| compound | space group | system | theory | remark | result |
|---|---|---|---|---|---|
| F4̄3m AlAs(100) on top of C2/c Y₂GeO₅(201̄) | - | - | ML-r2SCAN+rVV10 | this method failed a lab check | interface separation energy 1.42 J m-2 |
| CaIrPd₂ | P4/mmm | - | ML-r2SCAN | - | shear elastic modulus 51 GPa |
| CuK₂Se₄V | Fddd | - | ML-r2SCAN | - | CBM effective mass 2.9 m_0 |
| As₂Rh₂Tl | I4/mmm | - | ML-r2SCAN | - | E_form -0.35 eV atom⁻¹ |
| Cl₂I₂Ta | Immm | sulfur dopant on a chlorine site (S_Cl) | ML-HSE06 | further charges may be stable | transition level ε(+1/0) measured from the VBM 0.47 eV |
| Hf₃Lu on an amorphous HfO₂ substrate | - | - | ML-r2SCAN | a learned potential made the glass | rigid work of separation 3.83 J m-2 |
| As₆Ba₅In₂ | Pbam | - | ML-r2SCAN+rVV10 | - | average LTC at 300 K excluding isotope scattering, from r2SCAN Boltzmann transport calculations 1.71 W/m·K |
| P-31m Ta2N(0001) on P4/nmm BiOCl(001) | - | - | ML-r2SCAN+rVV10 | this method failed a lab check | interface separation energy 1.23 J m-2 |